These calculated values have been blurred a little, so none is exact

aluminum nitride, vacancy–calcium defect pair (V_{Al}–Ca_{Al}); approximate HSE06 (remark: the host may rearrange around Ca_Al–v_Al(-1); Ca_Al–v_Al can rearrange into a lower defect); double acceptor level (-/2-) above E_v 2.51 eV
β-silicon nitride, vacancy–phosphorus defect pair (V_{Si}–P_{Si}); approximate HSE06 (remark: P_Si–v_Si(-5) may not be converged; P_Si–v_Si can rearrange into a lower defect); transition level (3-/5-) above E_v 5.88 eV
baddeleyite-type hafnium dioxide, strontium–fluorine defect pair (Sr_{Hf}–F_{O}); approximate HSE06 (remark: at or just beyond a band edge in HSE06); double acceptor level (-/2-) above E_v 5.9 eV
zinc(II) oxide, vacancy–lithium defect pair (V_{Zn}–Li_{Zn}); approximate HSE06; acceptor level (0/-) above E_v 0.66 eV
rhombohedral lanthanum aluminum oxide, vacancy–hafnium defect pair (V_{La}–Hf_{Al}); approximate HSE06 (remark: the host may rearrange around Hf_Al–v_La(+2); a lower state of Hf_Al–v_La(+2) may be missing; the host may rearrange around Hf_Al–v_La(0)); transition level (2+/0) above E_v 0.37 eV
gallium(III) arsenide, hydrogen–gallium defect pair (H_{i}–Ga_{As}); approximate HSE06; donor level (+/0) above E_v 0.2 eV
quartz (silicon dioxide) [P3221, no. 154], tin–gallium defect pair (Sn_{Si}–Ga_{Si}); approximate HSE06 (remark: the host may rearrange around Ga_Si–Sn_Si(+1)); donor level (+/0) above E_v 0.94 eV
monoclinic gallia, gallium–zinc defect pair (Ga_{i}–Zn_{Ga}); approximate HSE06 (remark: at or just beyond a band edge in HSE06); transition level (2+/0) above E_v 4.21 eV
alpha-Al2O3 [R-3c], La on Al's site next to interstitial Cu; approximate HSE06 (remark: La_Al–Cu_i(+2) is lower with its parts further apart); double donor level (2+/+) above E_v 2.38 eV
ordered Hf0.5Zr0.5O2 [Pc, no. 7], fluorine–aluminum defect pair (F_{O}–Al_{Hf}), atomically ordered alloy; approximate HSE06; donor level (+/0) above E_v 0.65 eV
c-boron nitride, carbon–beryllium defect pair (C_{N}–Be_{B}); approximate HSE06; acceptor level (0/-) above E_v 1.82 eV
cubic Sc2O3 [Ia-3], Mg on Sc's site next to N on O's site; approximate HSE06; acceptor level (0/-) above E_v 2.19 eV
4H-silicon carbide [P63mc, no. 186], sulfur–phosphorus defect pair (S_{C}–P_{C}); approximate HSE06; double donor level (2+/+) above E_v 2.81 eV
zirconium orthosilicate [I41/amd, no. 141], lanthanum–lanthanum defect pair (La_{Zr}–La_{Zr}); approximate HSE06; transition level (2+/0) above E_v 0.25 eV
monoclinic zirconium oxide, chlorine–calcium defect pair (Cl_{O}–Ca_{Zr}); approximate HSE06 (remark: the host may rearrange around Ca_Zr–Cl_O(+1)); transition level (+/-) above E_v 0.82 eV
bixbyite indium sesquioxide, tin–nitrogen defect pair (Sn_{In}–N_{O}); approximate HSE06 (remark: N_O–Sn_In(+5) has rearranged away from the named sites; the host may rearrange around N_O–Sn_In(+5); N_O–Sn_In(+5) may not be converged; the host may rearrange around N_O–Sn_In(+3)); transition level (5+/3+) above E_v -0.01 eV
disilicon dinitride oxide [Cmc21, no. 36], nitrogen vacancy (V_{N}); approximate HSE06 (remark: v_N can rearrange into a lower defect); double acceptor level (-/2-) above E_v 6.22 eV
IGZO [P2/m, no. 10], vacancy–tin defect pair (V_{Ga}–Sn_{In}), atomically ordered alloy; approximate HSE06 (remark: Sn_In–v_Ga(+3) can rearrange into a lower defect; the host may rearrange around Sn_In–v_Ga(+3); Sn_In–v_Ga(+2) can rearrange into a lower defect; the host may rearrange around Sn_In–v_Ga(+2)); triple donor level (3+/2+) above E_v 0.59 eV
indium(III) phosphide, vacancy–sulfur defect pair (V_{In}–S_{P}); approximate HSE06 (remark: S_P–v_In(+4) can rearrange into a lower defect; the host may rearrange around S_P–v_In(+4); S_P–v_In(+1) can rearrange into a lower defect; S_P–v_In can rearrange into a lower defect; at or just beyond a band edge in HSE06); transition level (4+/+) above E_v 0.01 eV
2H-MoS2 [P63/mmc], Cl on S's site next to Ti on Mo's site; approximate HSE06; acceptor level (0/-) above E_v 0.06 eV
hafnon (hafnium orthosilicate), substitutional lanthanum impurity at the hafnium site (La_{Hf}); approximate HSE06; acceptor level (0/-) above E_v 0.71 eV
alpha-quartz germanium oxide [P3121, no. 152], vacancy–hafnium defect pair (V_{Ge}–Hf_{Ge}); approximate HSE06 (remark: the host may rearrange around Hf_Ge–v_Ge(+1)); donor level (+/0) above E_v 0.88 eV
C [Fd-3m], Be on C's site next to Si on C's site; approximate HSE06; double acceptor level (-/2-) above E_v 5 eV
gallium(III) nitride, manganese–boron defect pair (Mn_{Ga}–B_{Ga}); approximate HSE06; acceptor level (0/-) above E_v 1.24 eV